Crystal; Space group; Case; Functional; Result
GaScO3; Pnma; neutral Ga vacancy (V_Ga), Ga-rich; ML-r²SCAN; Δμ_tot 1.07 μB
PtSnO6C; I4/m; -; ML-HSE06; estimated minimum direct band gap 3.56 eV